Rough figures, taken from calculations and perturbed at random.

For the Si0.5Ge0.4375Sn0.0625/Si0.21875Ge0.78125 interface on Si0.25Ge0.75(001), we find the approximate HSE06+SOC conduction band step from the first layer to the second layer to be 0.2 eV.
In the case of the β-Ga2O3/β-Al1.25In0.25Ga0.5O3 interface on β-Al1.25In0.25Ga0.5O3(001), the conduction band step from the first layer to the second layer from approximate dielectric-dependent hybrid+SOC is about 0.88 eV.
Applied to the Al0.125Ga0.875P/In0.25Al0.75P interface on GaP(001), approximate HSE06+SOC gives the conduction band step from the first layer to the second layer as about -0.73 eV.
Entry for the SrZr0.5Hf0.5O3/PbHfO3 interface on SrZr0.5Hf0.5O3(001) (remark: this method failed a lab check: barrier for electrons): approximate dielectric-dependent hybrid+SOC conduction band step from the first layer to the second layer = about -1.6 eV.
Note that the approximate HSE06+SOC conduction band step from the first layer to the second layer for the Al0.9375Ga0.0625As/GaAs interface on GaAs(110) is -0.22 eV.
According to approximate HSE06+SOC, the conduction band step from the first layer to the second layer for the CdSe0.6875Te0.3125/CdSe0.5Te0.5 interface on CdSe0.6875Te0.3125(001) equals 0.24 eV.
Within the approximate dielectric-dependent hybrid+SOC approximation, the conduction band step from the first layer to the second layer for the KTa0.75Nb0.25O3/SrHfO3 interface on SrHfO3(001) (remark: this method failed a lab check: barrier for electrons) takes the value about 2.56 eV.
In this work, the conduction band step from the first layer to the second layer for the β-Al0.25Ga1.75O3/β-In0.25Ga1.75O3 interface on β-Al0.5Ga1.5O3(010) at the approximate dielectric-dependent hybrid+SOC level is about -0.51 eV.
Turning to the AlSb/In0.375Ga0.625Sb interface on InAs(001), the approximate HSE06+SOC conduction band step from the first layer to the second layer amounts to -0.63 eV.
